All results below come from a machine-learned surrogate that estimates what the named method would give; none is a calculation or measurement. Some random noise has been added.

For reference, the ML-estimated r2SCAN interfacial segregation energy (energy at the preferred interface site, taking the semiconductor interior as zero) for C on a host lattice site sitting between the PtIn2 film and the Si(111) surface (remark: an idealized interface) is -1.1 eV.
Checked the ML-estimated HSE06 defect-defect binding energy for an interstitial F atom directly beside the Sb_O substitutional defect in Y2O3 (Ia-3) (remark: all defects neutral) and got about 1.07 eV.
The ML-estimated HSE06 value of the neutral complex binding energy for one Pt atom in an interstitial position and a single Na interstitial in adjacent positions in the Ge (Fd-3m) lattice is 1.42 eV.
For interstitial Na at the CoSi (FeSi type)/Si(110) interface (remark: an idealized interface), the segregation energy per dopant atom at the ML-estimated r2SCAN level of theory is about -1.9 eV.
For the 1NN complex of the Zn_Te substitutional defect with P substituting for Mo in monolayer MoTe2, ML-estimated HSE06 gives the binding energy (energy released when two neutral defects form a neutral pair) as 1.7 eV.
In the ML-estimated HSE06 description of an extra Ti atom between lattice sites adjacent to the Ru-on-Sr substitution in SrTiO3, the binding energy (separated minus paired, all defects neutral) is 4.8 eV.
[ML-estimated HSE06] The neutral binding energy (referenced to the two isolated neutral defects, positive if pairing is favoured) for S occupying one P site and Zr at an interstitial site in adjacent positions in the zinc-blende InP lattice is 0.0 eV.
Evaluating the work of separation (relaxed, with the impurity staying on whichever surface gives the lower energy) for the Ag(111)/calcium hexaboride-type YB6(111) junction incorporating an amount of S equivalent to 0.38 ML (remark: this method has passed no lab check, and failed one on pairs that react) with ML-estimated r2SCAN+rVV10 gives about 0.51 J/m2.
Entry for the first-neighbour pair formed by the Nb_B substitutional defect and one P atom in place of a host N atom in bulk hexagonal BN: ML-estimated HSE06 pair binding energy (neutral charge states, negative if unbound) = 1.8 eV.
If ML-estimated r2SCAN+rVV10 is used for La(111) deposited over F at a coverage of 3/4 ML on Ti2N(101) (anti-rutile structure) (remark: this method has passed no lab check, and failed one on pairs that react), the resulting impurity-modified work of separation is about 1.8 J/m².
When a vacancy with one N and two Sb on neighbouring lattice sites in Ge (Fd-3m) is treated with ML-estimated HSE06, the total neutral-cluster binding energy is 4.6 eV.
We report the ML-estimated HSE06 pairwise binding energy for Ge containing substitutional Ta on the Ge site and Fe on the Ge sublattice as nearest neighbours (remark: all defects neutral) as about 2.17 eV.
For the In_Sn substitutional defect immediately neighbouring La on the Sn sublattice in litharge-type SnO, the pair binding energy (energy of the isolated neutral defects minus that of the neutral pair) expected from ML-estimated HSE06 is 0.5 eV.
For reference, the ML-estimated HSE06 binding energy (neutral pair relative to its separate neutral parts, positive if bound) for an interstitial Sc atom as a nearest neighbour of Ru substituting for La in La2O3 (P-3m1) is 3.5 eV.
For the work of separation (relaxed separated slabs minus the joined interface, per unit area, with the impurity on its preferred side) of the interface between In(101) and Ta-ended TaB2(0001) (aluminium diboride structure) containing N impurities at 1.3e15 cm⁻² (remark: this method has passed no lab check, and failed one on pairs that react), ML-estimated r2SCAN+rVV10 yields 1.4 J/m².
This section concerns a single Al2C2V defect in Ge, whose total complex binding energy (summed formation energies of the neutral constituents minus that of the neutral cluster) in ML-estimated HSE06 is 0.66 eV.
Evaluating the relaxed work of adhesion for the Al(111)/HfO2(101) (tetragonal zirconia structure) junction incorporating Cl at a dose of 6.7e14 cm^-2 (remark: this method failed a lab check: a work of adhesion's change between two substrates) with ML-estimated r2SCAN+rVV10 gives about 0.88 J/m².
System: substitutional Br on the S site next to O occupying one S site in monolayer WS2; functional: ML-estimated HSE06; defect binding energy (pair and separate parts all uncharged, positive means bound): 0.97 eV.
